Machine-learning estimates, not calculations

Crystal  Space group  System  Functional  Remark  Result
InGaZnO4  P2/m  vacancy of In next to interstitial O, an ordered alloy  ML-HSE06 hybrid DFT  shallow levels aren't counted  E(2-/3-) - E_VBM 2.38 eV
rutile (titanium dioxide)  -  pair made of Ti-site P and the O vacancy  ML-estimated HSE06 hybrid DFT  shallow levels aren't counted  E(3+/1+) - E_VBM 2.93 eV
hafnon (hafnium silicate)  -  pair made of Hf-site Mg and Si-site Mg  ML-estimated HSE06 hybrid DFT  shallow levels aren't counted  E(0/1-) - E_VBM 1.21 eV
monoclinic zirconia  -  pair made of Zr-site Y and a Co interstitial defect  ML-estimated HSE06 hybrid DFT  shallow levels aren't counted  E(2+/1+) - E_VBM 1.4 eV
monoclinic HfZrO4 (HZO)  Pc  pair made of Hf-site Mn and a H interstitial defect, chemically ordered alloy  ML-predicted HSE06 hybrid DFT  shallow levels aren't counted  E(2-/3-) - E_VBM 4.46 eV
c-boron nitride  -  pair made of N-site P and B-site Sc  ML-predicted HSE06 hybrid DFT  shallow levels aren't counted  E(3+/2+) - E_VBM 0.13 eV
β-gallium oxide  -  pair made of Ga-site Nb and a C interstitial defect  ML-predicted HSE06 hybrid DFT  shallow levels aren't counted  E(1+/0) - E_VBM 3.46 eV
c-silicon  -  pair made of a substitutional Al dopant and a substitutional F dopant  estimated HSE06 hybrid DFT  shallow levels aren't counted  E(1+/0) - E_VBM 0.62 eV
cubic ZnTe (zinc telluride)  F-43m  pair made of Zn-site P and Te-site Si  ML-predicted HSE06 hybrid DFT  shallow levels aren't counted  E(1+/1-) - E_VBM 0.45 eV
wurtzite GaN  P63mc  Nb on Ga's site next to S on N's site  ML-HSE06 hybrid DFT  shallow levels aren't counted  E(2+/1+) - E_VBM 1.89 eV
monoclinic hafnium oxide  P2_1/c  pair made of Hf-site Lu and interstitial O  surrogate HSE06 hybrid DFT  shallow levels aren't counted  E(2+/1+) - E_VBM 0.26 eV
cubic indium oxide  -  pair made of O-site F and interstitial O  surrogate HSE06 hybrid DFT  shallow levels aren't counted  E(2+/1+) - E_VBM 0.48 eV